AgMg(110)/Ga₂O₃(100) (β-gallia type) by ML-r2SCAN+rVV10 (remark: this method failed a lab check) -> Young's contact angle 93 deg